Machine-learning estimates, not calculations

| crystal | space group | system | theory | binding energy (positive if they attract) (Ga_O(+3) + Li_i(+1) → Ga_O–Li_i(+4)) [eV] |
|---|---|---|---|---|
| alpha-quartz SiO2 | P3221 | Ga occupying one O site paired with interstitial Li at nearest-neighbour distance | ML-predicted HSE06 | -1.53 |